LaSi$_{4}$Ir$_{2}$ (I4/mmm) by ML-r2SCAN => interband imaginary permittivity ε″ at 3 eV 14
La$_{6}$Sn$_{2}$AsSe$_{3}$ (C2/m) by ML-r2SCAN+rVV10 => interband imaginary permittivity ε″ at 3 eV 8
Cu$_{4}$ScS$_{4}$ (I$\bar{4}$2m) by ML-r2SCAN => interband imaginary permittivity ε″ at 3 eV 3.6
BaPtAu$_{2}$Ge (I4mm) by ML-r2SCAN => interband imaginary permittivity ε″ at 3 eV 10
Mg3In2Sn (P4/mmm) by ML-r2SCAN => interband imaginary permittivity ε″ at 3 eV 8
Ca$_{6}$PuCo$_{2}$Ge$_{12}$ (Pmm2) by ML-r2SCAN => interband imaginary permittivity ε″ at 3 eV 13
LaPd$_{2}$Sc$_{2}$ (P2$_{1}$/m) by ML-r2SCAN+rVV10 => interband imaginary permittivity ε″ at 3 eV 9
YCu$_{2}$Pd$_{10}$ (Fmmm) by ML-r2SCAN => interband imaginary permittivity ε″ at 3 eV 12
Ti$_{4}$WB$_{6}$ (Cmmm) by ML-r2SCAN => interband imaginary permittivity ε″ at 3 eV 16
Pt$_{3}$Ni (Pmmn) by ML-r2SCAN => interband imaginary permittivity ε″ at 3 eV 12
Be4MgSn3 (I4/mcm) by ML-r2SCAN => interband imaginary permittivity ε″ at 3 eV 20
YAl$_{2}$Ge (Cmcm) by ML-r2SCAN => interband imaginary permittivity ε″ at 3 eV 20